Neural-network predictions.

Compound & Method & Remark & Predicted optical gap E$_{opt}$ from Tauc extrapolation [eV] \\
\hline
amorphous Si$_{0.36}$Se$_{0.22}$As$_{0.21}$S$_{0.21}$ & ML-r²SCAN with HSE06's shift & a learned potential made the glass; this method failed a lab check & 2.05 \\
amorphous Sb$_{0.47}$Te$_{0.23}$Se$_{0.16}$Ge$_{0.14}$ & ML-r²SCAN with HSE06's shift & a learned potential made the glass; this method failed a lab check & 0.41 \\
amorphous Nb$_{0.84}$Sr$_{0.16}$O$_x$ & ML-r²SCAN with HSE06's shift & a learned potential made the glass; this method failed a lab check & 4.26 \\
amorphous Al71B29 oxynitride with 29% N & ML-r²SCAN with HSE06's shift & a learned potential made the glass; this method failed a lab check & 5.18 \\
amorphous Se$_{0.63}$Te$_{0.2}$As$_{0.17}$ & ML-r²SCAN with HSE06's shift & a learned potential made the glass; this method failed a lab check & 1.14 \\
amorphous Zr$_{0.47}$Ti$_{0.29}$Hf$_{0.24}$O$_x$ & ML-r²SCAN with HSE06's shift & a learned potential made the glass; this method failed a lab check & 4.36 \\
amorphous As46Te30S24 & ML-r²SCAN with HSE06's shift & a learned potential made the glass; this method failed a lab check & 0.96 \\
amorphous W31Se53Te16 & ML-r²SCAN with HSE06's shift & a learned potential made the glass; this method failed a lab check & 1.64 \\
amorphous Pb49Y19W18Nb14 oxide & ML-r²SCAN with HSE06's shift & a learned potential made the glass; this method failed a lab check & 3.49 \\
amorphous Pd97Ba3 oxide & ML-r²SCAN with HSE06's shift & a learned potential made the glass; this method failed a lab check & 3.21 \\
amorphous aluminum silicon hafnium oxynitride (Al$_{0.63}$Si$_{0.27}$Hf$_{0.1}$O$_{0.74}$N$_{0.63}$) & ML-r²SCAN with HSE06's shift & a learned potential made the glass; this method failed a lab check & 4.41 \\
amorphous Ge45S39Te16 & ML-r²SCAN with HSE06's shift & a learned potential made the glass; this method failed a lab check & 0.86 \\